Within ML-r²SCAN+U, the (10-17) surface of MnBiCa2O6 in R3m is found to have a surface energy of 0.7 J/m².
BaGe2NbN5 in P21/c was studied in ML-r2SCAN, where its high-frequency dielectric constant ε_∞ (r2SCAN) equals 5.7.
GePb2I3Cl3 in P-31m was studied in ML-r²SCAN+rVV10, where its heat of formation equals -0.9 eV per atom.
Within ML-HSE06, BaTeSe2 in P-421m is found to have an estimated electronic band gap of 1.7 eV.
Within ML-r2SCAN, HfZn4O6 in R-3c is found to have a hole mass of 2.2 m₀.
NdSF (001) (P4/nmm) with a RuP2 (101) (Pnnm) overlayer was studied in ML-r²SCAN+rVV10 with HSE06 band edges (remark: 4f levels left out), where its valence-band edge of RuP2 above that of NdSF equals 1.6 eV.
amorphous Sn25.1Ga6.5Hf2.8O65.6 was studied in ML-r²SCAN+rVV10 (remark: a learned potential made the glass), where its energy of formation ΔE_f equals -1.9 eV per atom.
Within ML-r²SCAN+U, ScFeBi2O6 in Fm-3m is found to have an effective mass of electrons of 6 m₀.
Within ML-r2SCAN, amorphous Sb49S31Se20 (remark: a learned potential made the glass) is found to have a low-frequency dielectric constant of 26.
Within ML-r²SCAN+rVV10, amorphous Mo56Nb30Ca14 oxide (remark: a learned potential made the glass) is found to have a modulus of elasticity in tension of 46 GPa.
CoPdAg in I4mm was studied in ML-r²SCAN+rVV10, where its heat of formation equals 0.1 eV per atom.
Within an ML model of a learned potential, amorphous As84Ta16 oxide is found to have a mass density ρ_m of 4.2 g/cm³.
Within ML-r²SCAN+rVV10, amorphous Ga84In8Sn5Zn3 oxide (remark: a learned potential made the glass) is found to have an energy of formation ΔE_f of -2.0 eV per atom.
Within ML-r2SCAN, ReCeCaH6 in F-43m is found to have a hole mass of 18 m₀.
Within ML-HSE06, amorphous antimony-tellurium-selenium-sulfur (14 at.% Sb, 58 at.% Te, 20 at.% Se and 8 at.% S) (remark: a learned potential made the glass) is found to have an estimated bandgap without tail states of 1.3 eV.
Within ML-r²SCAN+rVV10 with HSE06 band edges, aluminum incorporated on the scandium sublattice in Sc2GeTe4 in C2/m (remark: further charges may be stable) is found to have an E(+/0) - E_VBM of 0.0 eV.